Please note that all values here are machine-learned estimates of the indicated method's results, not actual calculations or measurements. Some random noise has been added.

The value we adopt for the ML-estimated HSE06 binding energy (cost of moving the two defects far apart, all species neutral) of InGaAs2 (P-4m2) with Zn at an interstitial site sitting right next to an interstitial N atom is 1.86 eV.
For the 1NN complex of N at a site normally held by O with an extra Hf atom between lattice sites in bixbyite Sc2O3, the neutral-pair binding energy (positive when the pair is more stable than its separate neutral parts) expected from ML-estimated HSE06 is about 4.9 eV.
For the Sr_Al substitutional defect with one Ta atom in place of a host Al atom as its nearest neighbour in zinc-blende AlAs, the neutral-state binding energy expected from ML-estimated HSE06 is 2.27 eV.
ML-estimated HSE06 | interstitial C directly beside the O_i defect in In2O3 | neutral-pair binding energy | about 3.1 eV
System: a single Cu interstitial directly beside substitutional Hf in diamond; functional: ML-estimated HSE06; neutral-pair binding energy: 2.1 eV.
We consider the 1NN complex of substitutional Te on the Sb site with a single In atom replacing Ga in GaSb (F-43m), for which the ML-estimated HSE06 binding energy (neutral pair relative to its separate neutral parts, positive if bound) is 0.71 eV.
